Q: What does ML-DFT-r2SCAN give for BaMgZn₂Se₄ (Pcca)?
A: The mean electron effective mass is 0.270 electron masses.

Task: estimate the ML-r2SCAN+U result for MnHfGeO₆ (P4₂nm).
Answer: mean electron effective mass 1.21 electron masses

Q: What does ML-DFT-r2SCAN give for Rb₂B₁₂Br₁₂·2H₂O (P2₁/c)?
A: The mean electron effective mass is 1.46 electron masses.

Task: estimate the ML-r2SCAN+U result for GaVMoO₆ (P4₂nm).
Answer: mean electron effective mass 3.8 electron masses

Task: estimate the ML-r2SCAN+rVV10 result for InGaSe₅ (P4₃2₁2).
Answer: mean electron effective mass 0.43 electron masses

Q: What does ML-r2SCAN+rVV10 give for C₁₀H₈Br₂N₂Pd (C2/c)?
A: The mean electron effective mass is 5.1 electron masses.

Task: estimate the ML-DFT-r2SCAN result for Rb₃Au₃Sb₂ (R3̄m).
Answer: mean electron effective mass 0.30 electron masses

Q: What does ML-r2SCAN+rVV10 give for LiB2Pd2H11 (P21/c)?
A: The mean electron effective mass is 0.80 electron masses.